Estimated by a model fitted to DFT

With estimated HSE06, we obtain for diffusion of interstitial As in 4H-silicon carbide [P63mc, No. 186] (neutral charge state) a migration barrier of 1.87 eV.